formula & space group & case & functional & remark & result \\
\hline
amorphous Ge/Ta-doped TiO2 (13 cation % Ge and 8 cation % Ta) & - & - & ML-DFT (r2SCAN) & a learned potential made the glass & static dielectric constant 24.5 \\
BaHf0.5Ti0.5O3/K0.5Na0.5NbO3 on LaInO3(001) & - & - & an ML model of a dielectric-dependent hybrid with spin–orbit coupling & this method failed a lab check & ΔE$_{c}$ (K$_{0.5}$Na$_{0.5}$NbO$_{3}$ relative to BaHf$_{0.5}$Ti$_{0.5}$O$_{3}$) -1.16 eV \\
In$_{2}$Nb$_{5}$NO$_{8}$F$_{5}$ & No. 216 & - & ML-DFT (r2SCAN) & - & intraband plasma frequency 1.15 eV \\
Y(0001)/monolayer SnO contact & - & - & ML-r²SCAN+rVV10 with HSE06 band edges & this method failed a lab check & electron barrier height 1.61 eV \\
Sb$_{3}$Al & No. 194 & - & ML-DFT (r2SCAN) & - & resistivity ρ at 300 K 32.3 μΩ·cm \\
Sc5Au4Sn & P4/mmm & - & ML-DFT (r2SCAN) & - & bulk modulus B 103 GPa \\
Mo$_{3}$WNbTa(101) & No. 11 & - & ML-RPBE & - & E$_{ads}$(O) from RPBE -1.90 eV \\
PtTe/ZnSe(001) contact & - & - & ML-r²SCAN with HSE06 band edges & this method failed a lab check & electron barrier height 1.66 eV \\
Al$_{x}$Ga$_{1-x}$P (x = 0.5625)/InP heterojunction, pseudomorphic on GaAs(001) & - & - & ML-HSE06 with spin–orbit coupling & this method failed a lab check & ΔE$_{v}$ (Al$_{0.5625}$Ga$_{0.4375}$P relative to InP) -0.32 eV \\
β-Al$_{0.25}$In$_{0.25}$Ga$_{1.5}$O$_{3}$/β-AlGaO$_{3}$ heterojunction, pseudomorphic on β-Al$_{0.75}$In$_{0.5}$Ga$_{0.75}$O$_{3}$(010) & - & - & an ML model of a dielectric-dependent hybrid with spin–orbit coupling & this method failed a lab check & ΔE$_{v}$ (β-Al$_{0.25}$In$_{0.25}$Ga$_{1.5}$O$_{3}$ relative to β-AlGaO$_{3}$) 0.01 eV \\
Fe on c-BN(110) & - & - & ML-DFT (r2SCAN) & - & interfacial energy γ 5.07 J/m² \\
KAs$_{4}$F$_{13}$(110) & No. 82 & from the bulk band edges & ML-DFT (r2SCAN) & - & ionization energy 8.17 eV \\